Formula	Symmetry	Case	Theory	Result
VO(CuO4)	Pnma	at 300 K	ML-r2SCAN+U	lattice thermal diffusivity 1.47 mm²/s
Ba2CoScPO3	P4/nmm	-	ML-r2SCAN meta-GGA	density 5.57 g/cm³